formula & symmetry & system & method & remark & change of the net moment by a vacancy [μB] \\
\hline
K$_{4}$BeAgBi$_{2}$ intermetallic & C2/c, monoclinic & neutral Ag monovacancy (V$_{Ag}$) & ML-r2SCAN+rVV10 & - & 0.962 \\
lanthanum titanium oxide La$_{5}$Ti$_{4}$O$_{15}$ & P2$_{1}$/c, monoclinic & neutral O monovacancy (V$_{O}$) & ML-DFT-r2SCAN & - & 0.024 \\
scandium iridium carbide ScIrC$_{2}$ & P4/nmm, tetragonal & neutral C monovacancy (V$_{C}$) & ML-DFT-r2SCAN & - & 0.002 \\
ThPd$_{3}$ intermetallic & P6$_{3}$/mmc, hexagonal & neutral Pd monovacancy (V$_{Pd}$) & ML-DFT-r2SCAN & - & 0.000 \\
tantalum chromium oxide Ta$_{4}$CrO$_{13}$ & P1, triclinic & neutral O monovacancy (V$_{O}$) & ML-DFT-r2SCAN & - & 1.964 \\
KNbTeO$_{6}$ & P4$_{1}$22, tetragonal & neutral O monovacancy (V$_{O}$) & ML-DFT-HSE06 & - & -0.001 \\
La$_{2}$RuSO$_{6}$ & P2$_{1}$/c, monoclinic & neutral O monovacancy (V$_{O}$) & ML-DFT-r2SCAN & - & 0.000 \\
iron tantalum oxide FeTaO$_{2}$ & P6$_{3}$/mmc, hexagonal & neutral O monovacancy (V$_{O}$) & ML-DFT-r2SCAN & - & 0.007 \\
RbHfMoSe$_{2}$S$_{2}$ & Pmm2, orthorhombic & neutral Se monovacancy (V$_{Se}$) & ML-r2SCAN+rVV10 & - & 0.001 \\
Ru2AuO3 & Immm & neutral O vacancy & ML-r2SCAN+rVV10 & - & 0.010 \\
Cs20Li2Cu8TiNb8NiAs40 & C2 & neutral Cu vacancy & ML-DFT-r2SCAN & - & 0.099 \\
La$_{2}$TeS & R3m, rhombohedral & neutral La monovacancy (V$_{La}$) & ML-r2SCAN+rVV10 & - & 0.003 \\
RuPt$_{2}$ intermetallic & P$\bar{3}$m1, trigonal & neutral Pt monovacancy (V$_{Pt}$) & ML-DFT-r2SCAN & - & 0.007 \\
K3Ce2Mo3P2S6O32 & P-3 & neutral O vacancy & ML-DFT-r2SCAN & - & 0.067 \\
calcium gallium sulfide CaGa$_{4}$S$_{7}$ & C2/c, monoclinic & neutral S monovacancy (V$_{S}$) & ML-DFT-r2SCAN & - & -0.006 \\
Ni$_{6}$SiS$_{2}$ & I$\bar{4}$m2, tetragonal & neutral S monovacancy (V$_{S}$) & ML-DFT-r2SCAN & - & 0.003 \\
lanthanum cobalt germanide LaCoGe$_{2}$ & Cmcm, orthorhombic & neutral Co monovacancy (V$_{Co}$) & ML-DFT-r2SCAN & - & 0.768 \\
Np5Sb2P3 & P-421m & neutral P vacancy & ML-DFT-r2SCAN & - & 1.493 \\
TaO(PO$_{4}$) & P4$_{1}$2$_{1}$2, tetragonal & neutral O monovacancy (V$_{O}$) & ML-DFT-r2SCAN & - & -0.004 \\
lithium yttrium iron sulfide Li$_{2}$Y$_{2}$FeS$_{5}$ & P2$_{1}$/m, monoclinic & neutral S monovacancy (V$_{S}$) & ML-DFT-r2SCAN & - & 0.012 \\
TbSbO & P4/nmm & neutral O vacancy & ML-r2SCAN+rVV10 & 4f moments left out & 0.002 \\
barium copper antimonide BaCuSb & P6$_{3}$/mmc, hexagonal & neutral Cu monovacancy (V$_{Cu}$) & ML-DFT-r2SCAN & - & 0.000 \\
NiGeO3 & Cmcm & neutral O vacancy & ML-DFT-r2SCAN & - & 0.001 \\
Li$_{2}$ZnPtTi$_{2}$O$_{8}$ & C2/m, monoclinic & neutral O monovacancy (V$_{O}$) & ML-r2SCAN+U & - & 0.000 \\